Estimated by a model fitted to DFT

{"compound": "orthorhombic CaTi₂O₄(001) on a cubic NdSb(100) substrate", "method": "surrogate r2SCAN+rVV10", "work of separation (WoS) [J m-2]": 1.11}
{"compound": "orthorhombic Ni₂Ge(100) on a cubic Mo₃Ga(110) substrate", "method": "surrogate r2SCAN+rVV10", "work of separation (WoS) [J m-2]": 4.16}
{"compound": "hexagonal Be(101̄0) on a cubic KF(100) substrate", "method": "surrogate r2SCAN+rVV10", "remark": "this method failed a lab check: work of separation", "work of separation (WoS) [J m-2]": 0.64}
{"compound": "Sr(111) on a NiSi₂(111) substrate", "method": "surrogate r2SCAN+rVV10", "remark": "this method has passed no lab check, and failed one on pairs that react", "interfacial cleavage energy [J m-2]": 2.03}
{"compound": "orthorhombic CoB(001) on a tetragonal YSi₂(001) substrate", "method": "surrogate r2SCAN+rVV10", "work of separation (WoS) [J m-2]": 3.38}
{"compound": "cubic Fe(100) on a hexagonal Si₃N₄(101̄0) substrate", "method": "surrogate r2SCAN+rVV10", "remark": "this method failed a lab check: work of separation", "work of separation (WoS) [J m-2]": 2.92}
{"compound": "hexagonal Tl(101̄1) on an orthorhombic NiSi(001) substrate", "method": "surrogate r2SCAN+rVV10", "work of separation (WoS) [J m-2]": 1.44}
{"compound": "hexagonal Ti₂AlC(0001) on a HfO₂(100) (Pca2₁) substrate", "method": "surrogate r2SCAN+rVV10", "remark": "this method failed a lab check: work of separation", "work of separation (WoS) [J m-2]": 2.8}
{"compound": "cubic Ti₂C(110) on a cubic Mo₃Ga(110) substrate", "method": "surrogate r2SCAN+rVV10", "work of separation (WoS) [J m-2]": 4.26}
{"compound": "W(100) (Im3̄m) on a hexagonal Ti₅Si₃(101̄0) substrate", "method": "surrogate r2SCAN+rVV10", "work of separation (WoS) [J m-2]": 5.08}
{"compound": "cubic Na(110) on a tetragonal Ir₃Si(101) substrate", "method": "surrogate r2SCAN+rVV10", "work of separation (WoS) [J m-2]": 1.81}
{"compound": "cubic DyH₂(110) on a cubic TiTc(110) substrate", "method": "surrogate r2SCAN+rVV10", "work of separation (WoS) [J m-2]": 2.37}
{"compound": "cubic ScS(100) on a cubic AuZn(100) substrate", "method": "surrogate r2SCAN+rVV10", "work of separation (WoS) [J m-2]": 1.64}
{"compound": "Bi(0001) on a LiCl(001) substrate", "method": "surrogate r2SCAN+rVV10", "remark": "this method failed a lab check: a work of adhesion's change between two substrates", "interfacial cleavage energy [J m-2]": 0.22}
{"compound": "cubic RuAl(100) on a cubic AlSb(111)B substrate", "method": "surrogate r2SCAN+rVV10", "remark": "this method failed a lab check: work of separation", "work of separation (WoS) [J m-2]": 4.45}
{"compound": "cubic TlCl(110) on an orthorhombic CaTiO₃(001) substrate", "method": "surrogate r2SCAN+rVV10", "work of separation (WoS) [J m-2]": 0.82}
{"compound": "cubic ThTe(110) on a tetragonal Ti₂N(111) substrate", "method": "surrogate r2SCAN+rVV10", "work of separation (WoS) [J m-2]": 2.39}
{"compound": "P42/mnm MgH2(100) on Pm-3m SrTiO3(100)", "method": "surrogate r2SCAN+rVV10", "work of separation (WoS) [J m-2]": 0.9}
{"compound": "cubic NbC(100) on a cubic ScPt₃(100) substrate", "method": "surrogate r2SCAN+rVV10", "work of separation (WoS) [J m-2]": 2.89}
{"compound": "orthorhombic Sr₃Sn₂O₇(100) on an orthorhombic Mg₂SiO₄(101) substrate", "method": "surrogate r2SCAN+rVV10", "work of separation (WoS) [J m-2]": 1.84}
{"compound": "R-3m MgCN2(01-12) on Pnma BaBr2(100)", "method": "surrogate r2SCAN+rVV10", "work of separation (WoS) [J m-2]": 0.52}
{"compound": "hexagonal YSi₂(101̄1) on a hexagonal C(0001) substrate", "method": "surrogate r2SCAN+rVV10", "work of separation (WoS) [J m-2]": 0.27}
{"compound": "Co(0001) on a Ta₂Si(101) substrate", "method": "surrogate r2SCAN+rVV10", "remark": "this method has passed no lab check, and failed one on pairs that react", "interfacial cleavage energy [J m-2]": 4.16}
{"compound": "Pnma ZrGe(010) on P63/mmc PtSb(10-10)", "method": "surrogate r2SCAN+rVV10", "work of separation (WoS) [J m-2]": 1.66}